Approximate values from a learned model for materials that may not exist (not calculations).

BeNi9Cu2(1 0 0) surface (P2_1/m) / an ML model of the study of adsorption in HSE06+D4 (starting from r2SCAN's structures) / adsorption energy of OH by HSE06+D4: -0.68 eV
Ag2HgGeS4 (I-42m), (102) surface / an ML model of the study of adsorption in HSE06+D4 (starting from r2SCAN's structures) / adsorption energy of F by HSE06+D4: 0.49 eV
Mg3Si2As4(1 1 0) surface (C2/c) / an ML model of the study of adsorption in HSE06 (starting from r2SCAN's structures) / adsorption energy of O by HSE06: -0.30 eV
NiY2Ge2(1 0 0) surface (C2/m) / ML-RPBE / adsorption energy of H by RPBE: -0.48 eV
Ni7Ta3Te2(1 1 1) surface (P-4m2) / an ML model of the study of adsorption in HSE06 (starting from r2SCAN's structures) / adsorption energy of C by HSE06: 2.80 eV
Pt5O8(0 0 1) surface (C2/m) / ML-r2SCAN / adsorption energy of NH3 by r2SCAN: -1.87 eV
Mg9Al2Ho(0 0 1) surface (P4/mmm) / ML-RPBE / adsorption energy of CO by RPBE: -0.89 eV
HfGa(2 2 1) surface (Pm-3m) / ML-r2SCAN / adsorption energy of S by r2SCAN: -2.83 eV
TiLu4N5(3 1 0) surface (I4/m) / an ML model of the study of adsorption in HSE06+D4 (starting from r2SCAN's structures) / adsorption energy of CO by HSE06+D4: -1.25 eV
Au2AgPt3(10-12) surface (P-3m1) / ML-r2SCAN / adsorption energy of CO by r2SCAN: -1.91 eV
GaZrSc2N(1 3 0) surface (Cmcm) / ML-r2SCAN / adsorption energy of H by r2SCAN: -1.31 eV
titanium carbide (TiC) (P-6m2), (10-10) slab / ML-RPBE / adsorption energy of O by RPBE: -0.81 eV
PtSn3TaGd(11-21) surface (P-62m) / ML-r2SCAN / adsorption energy of H by r2SCAN: -0.71 eV
Pt5Mn(0 2 1) surface (Cmmm) / ML-RPBE / adsorption energy of N by RPBE: 0.57 eV
Rh5PbAs (P4/mmm), (112) surface / an ML model of the study of adsorption in HSE06 (starting from r2SCAN's structures) / adsorption energy of S by HSE06: -2.07 eV
Nb5Se4(1 1 0) surface (I4/m) / ML-RPBE / adsorption energy of S by RPBE: -0.76 eV
Be2PdNi(2 1 1) surface (Imma) / an ML model of the study of adsorption in HSE06+D4 (starting from r2SCAN's structures) / adsorption energy of NH3 by HSE06+D4: -1.30 eV
copper germanium sulfide (Cu2GeS3) (Cmc2_1), (1 0 0) slab / ML-RPBE / adsorption energy of O by RPBE: 2.20 eV
In2RuLa5(0 0 1) surface (C2/m) / ML-r2SCAN / adsorption energy of H by r2SCAN: -0.84 eV
AlBa3As3(1 0 0) surface (P2_1/c) / ML-r2SCAN / adsorption energy of H by r2SCAN: 0.47 eV
Ir2MgBa2(2 0 1) surface (P4/mbm) / ML-RPBE / adsorption energy of H by RPBE: -0.67 eV
B5Ir6Sb3(0001) surface (R3m) / ML-RPBE / adsorption energy of N by RPBE: 1.08 eV
RhMg2Ge2(2 1 1) surface (P4/mbm) / ML-BEEF-vdW, on RPBE's structures / adsorption energy of H by BEEF-vdW: -0.35 eV
Co4ThY(1 1 1) surface (Pmmm) / ML-r2SCAN / adsorption energy of CO by r2SCAN: -2.24 eV